Estimated by a model fitted to DFT

At the ML-HSE06 level, the Y_Si substitutional defect and B substituting for Si on neighbouring sites in α-quartz SiO2 (remark: shallow levels aren't counted) shows a transition level above valence band (-1/-2) of 3.97 eV. According to ML-predicted HSE06, a nearest-neighbor pair of a Mg atom occupying a Hf site and substitutional Cu on the Si sublattice in hafnon, HfSiO4 (remark: shallow levels aren't counted) has a transition level above valence band (+1/0) of 0.5 eV. According to estimated HSE06, the 1NN complex of Te on the N sublattice with substitutional Zr on the Al site in w-AlN (remark: shallow levels aren't counted) has a +1/0 level relative to the VBM of 4.26 eV. According to ML-estimated HSE06, the Cd_Al-Mg_Al complex in α-Al2O3 (remark: shallow levels aren't counted) has a transition level below conduction band (+1/0) of 7.73 eV.